Formula, Functional, Remark, Threshold shift [V]
"a-SiO2/a-HfO2 (oxide layer: 50% B + 50% Pa, 3.6×10¹⁴ cations/cm²)", ML-r2SCAN, a learned potential made the glass; this method failed a lab check; the HfO2 is largely crystalline, -0.238
"amorphous SiO2/HfO2 with a mixed-oxide dipole layer (50% Tb, 50% Y)", ML-r2SCAN, a learned potential made the glass; this method failed a lab check; the HfO2 is largely crystalline, -0.406
"amorphous SiO2/HfO2 with a mixed-oxide dipole layer (75% Tb, 25% Ga)", ML-r2SCAN, a learned potential made the glass; this method failed a lab check; the HfO2 is largely crystalline, -0.321
amorphous SiO2/HfO2 with an oxide layer of 75% Pr and 25% Ta, ML-r2SCAN, a learned potential made the glass; this method failed a lab check; the HfO2 is largely crystalline, -0.454